Q: What does an ML model of a dielectric-dependent hybrid+SOC give for a La0.5Y0.5ScO3/Ca0.5Sr0.5TiO3 heterostructure on PbTiO3(001) (remark: this method failed a lab check)?
A: The conduction band offset E_c(Ca0.5Sr0.5TiO3) − E_c(La0.5Y0.5ScO3) is -2.67 eV.

Q: What does an ML model of a dielectric-dependent hybrid+SOC give for AgTaO3/CaHf0.25Sn0.75O3 on GdScO3(001) (remark: this method failed a lab check)?
A: The conduction band offset E_c(CaHf0.25Sn0.75O3) − E_c(AgTaO3) is 1.17 eV.

Q: What does an ML model of a dielectric-dependent hybrid+SOC give for a β-Al1.25In0.25Ga0.5O3/β-Al0.5Ga1.5O3 heterostructure on β-Al0.5In0.25Ga1.25O3(010) (remark: this method failed a lab check)?
A: The conduction band offset E_c(β-Al0.5Ga1.5O3) − E_c(β-Al1.25In0.25Ga0.5O3) is -0.27 eV.

Q: What does an ML model of a dielectric-dependent hybrid+SOC give for β-AlIn0.25Ga0.75O3/β-Al1.5In0.5O3 on β-Ga2O3(010) (remark: this method failed a lab check)?
A: The conduction band offset E_c(β-Al1.5In0.5O3) − E_c(β-AlIn0.25Ga0.75O3) is 0.19 eV.

Q: What does an ML model of a dielectric-dependent hybrid+SOC give for a SrGeO3/KTaO3 heterostructure on Ba0.5Pb0.5SnO3(001) (remark: this method failed a lab check)?
A: The conduction band offset E_c(KTaO3) − E_c(SrGeO3) is 1.31 eV.

Q: What does an ML model of a dielectric-dependent hybrid+SOC give for a β-Al1.5Ga0.5O3/β-AlGaO3 heterostructure on β-Ga2O3(010) (remark: this method failed a lab check)?
A: The conduction band offset E_c(β-AlGaO3) − E_c(β-Al1.5Ga0.5O3) is -0.38 eV.

Task: estimate the ML model of a dielectric-dependent hybrid+SOC result for a KTa0.75Nb0.25O3/BaSn0.5Ti0.5O3 heterostructure on SrTiO3(001) (remark: this method failed a lab check).
Answer: conduction band offset E_c(BaSn0.5Ti0.5O3) − E_c(KTa0.75Nb0.25O3) 1.56 eV

Q: What does an ML model of a dielectric-dependent hybrid+SOC give for a β-In0.25Ga1.75O3/β-Al0.75In0.5Ga0.75O3 heterostructure on β-Al1.25Ga0.75O3(001) (remark: this method failed a lab check)?
A: The conduction band offset E_c(β-Al0.75In0.5Ga0.75O3) − E_c(β-In0.25Ga1.75O3) is 0.17 eV.

Q: What does an ML model of a dielectric-dependent hybrid+SOC give for a Sr0.5Pb0.5SnO3/NaNbO3 heterostructure on SrZr0.5Hf0.5O3(001) (remark: this method failed a lab check)?
A: The conduction band offset E_c(NaNbO3) − E_c(Sr0.5Pb0.5SnO3) is -0.49 eV.

Task: estimate the ML model of a dielectric-dependent hybrid+SOC result for LaYO3/Sr0.5Pb0.5Hf0.75Ti0.25O3 on SrTiO3(001) (remark: this method failed a lab check).
Answer: conduction band offset E_c(Sr0.5Pb0.5Hf0.75Ti0.25O3) − E_c(LaYO3) -2.61 eV

Q: What does an ML model of a dielectric-dependent hybrid+SOC give for a CaHf0.5Ti0.5O3/Na0.5Ag0.5SbO3 heterostructure on SrTiO3(001) (remark: this method failed a lab check)?
A: The conduction band offset E_c(Na0.5Ag0.5SbO3) − E_c(CaHf0.5Ti0.5O3) is -2.74 eV.

Task: estimate the ML model of a dielectric-dependent hybrid+SOC result for a BiAl0.75Ga0.25O3/AgNbO3 heterostructure on SrSn0.5Ti0.5O3(001) (remark: this method failed a lab check).
Answer: conduction band offset E_c(AgNbO3) − E_c(BiAl0.75Ga0.25O3) -0.42 eV

Q: What does an ML model of a dielectric-dependent hybrid+SOC give for a NaTaO3/LaAlO3 heterostructure on KNbO3(001) (remark: this method failed a lab check)?
A: The conduction band offset E_c(LaAlO3) − E_c(NaTaO3) is 1.31 eV.

Task: estimate the ML model of a dielectric-dependent hybrid+SOC result for β-In0.5Ga1.5O3/β-Al0.5In0.5GaO3 on β-Ga2O3(010) (remark: this method failed a lab check).
Answer: conduction band offset E_c(β-Al0.5In0.5GaO3) − E_c(β-In0.5Ga1.5O3) 0.39 eV

Q: What does an ML model of a dielectric-dependent hybrid+SOC give for a β-Al0.75Ga1.25O3/β-Al1.25Ga0.75O3 heterostructure on β-Al1.25In0.25Ga0.5O3(−201) (remark: this method failed a lab check)?
A: The conduction band offset E_c(β-Al1.25Ga0.75O3) − E_c(β-Al0.75Ga1.25O3) is 0.46 eV.

Task: estimate the ML model of a dielectric-dependent hybrid+SOC result for a Ca0.5Pb0.5Zr0.25Ti0.75O3/SrHfO3 heterostructure on YLuO3(001) (remark: this method failed a lab check).
Answer: conduction band offset E_c(SrHfO3) − E_c(Ca0.5Pb0.5Zr0.25Ti0.75O3) 2.30 eV

Task: estimate the ML model of a dielectric-dependent hybrid+SOC result for La0.5Y0.5LuO3/PbTi0.25Ge0.75O3 on NdGaO3(001) (remark: this method failed a lab check).
Answer: conduction band offset E_c(PbTi0.25Ge0.75O3) − E_c(La0.5Y0.5LuO3) -3.33 eV

Task: estimate the ML model of a dielectric-dependent hybrid+SOC result for a K0.5Na0.5Ta0.5Sb0.5O3/PbSnO3 heterostructure on KTaO3(001) (remark: this method failed a lab check).
Answer: conduction band offset E_c(PbSnO3) − E_c(K0.5Na0.5Ta0.5Sb0.5O3) -0.92 eV

Task: estimate the ML model of a dielectric-dependent hybrid+SOC result for a β-Al0.5In0.25Ga1.25O3/β-Al1.5In0.25Ga0.25O3 heterostructure on β-Al0.75Ga1.25O3(001) (remark: this method failed a lab check).
Answer: conduction band offset E_c(β-Al1.5In0.25Ga0.25O3) − E_c(β-Al0.5In0.25Ga1.25O3) 0.71 eV

Task: estimate the ML model of a dielectric-dependent hybrid+SOC result for a Ba0.5Pb0.5TiO3/KTa0.5Nb0.5O3 heterostructure on BaTiO3(001) (remark: this method failed a lab check).
Answer: conduction band offset E_c(KTa0.5Nb0.5O3) − E_c(Ba0.5Pb0.5TiO3) -0.15 eV

Task: estimate the ML model of a dielectric-dependent hybrid+SOC result for BiGaO3/PbSnO3 on BaSnO3(001) (remark: this method failed a lab check).
Answer: conduction band offset E_c(PbSnO3) − E_c(BiGaO3) 0.01 eV

Task: estimate the ML model of a dielectric-dependent hybrid+SOC result for La0.5Bi0.5Al0.75Sc0.25O3/LaAl0.75Lu0.25O3 on La0.5Bi0.5AlO3(001) (remark: this method failed a lab check).
Answer: conduction band offset E_c(LaAl0.75Lu0.25O3) − E_c(La0.5Bi0.5Al0.75Sc0.25O3) 1.74 eV

Q: What does an ML model of a dielectric-dependent hybrid+SOC give for a CaHf0.25Ti0.75O3/NaNb0.75Sb0.25O3 heterostructure on CaSnO3(001) (remark: this method failed a lab check)?
A: The conduction band offset E_c(NaNb0.75Sb0.25O3) − E_c(CaHf0.25Ti0.75O3) is -0.54 eV.

Q: What does an ML model of a dielectric-dependent hybrid+SOC give for β-Ga2O3/β-Al1.25In0.5Ga0.25O3 on β-Al1.25In0.25Ga0.5O3(−201) (remark: this method failed a lab check)?
A: The conduction band offset E_c(β-Al1.25In0.5Ga0.25O3) − E_c(β-Ga2O3) is 0.60 eV.